Calculated results with some random noise added

compound; space group; system; functional; remark; result
wurtzite ZnO; -; Ni interstitial migration, q=+2, unpaired electrons: 2; approximate DFT-r2SCAN; -; migration energy barrier Em parallel to the (0 0 1) plane 1.6 eV
diamond-cubic Si; -; B interstitial migration, q=+1; approximate DFT-HSE06; -; Em (3D) 0.79 eV
hexagonal La2O3; -; Pt interstitial migration, q=+2; approximate DFT-r2SCAN; -; migration energy barrier Em parallel to the (0 0 1) plane 1.26 eV
wurtzite AlN; -; Ga interstitial migration, q=+1; approximate DFT-HSE06; -; migration energy barrier Em parallel to the (0 0 1) plane 0.42 eV
ZnSe; F-43m; Mg migration by the vacancy mechanism, zinc-blende, on Zn's site, paired with a vacancy of Zn, charge -2; approximate DFT-HSE06; -; Em (3D) 1.63 eV
rhombohedral LaAlO3; -; Ar interstitial migration, q=0; approximate DFT-HSE06; -; Em (3D) 0.76 eV
zincblende ZnS; -; Ge interstitial migration, q=+2; approximate DFT-HSE06; The lowest form's or the saddle's largest moves, in the smaller cell and then in HSE06, add up to over 0.8 Å, so HSE06's value is less sure; Em (3D) 0.4 eV
rhombohedral LiTaO3; -; Au interstitial migration, q=+1; approximate DFT-r2SCAN; The r2SCAN search in 80 sites also met a path whose top is at only about 1.3 eV; migration energy barrier Em parallel to the (0 0 1) plane 1.19 eV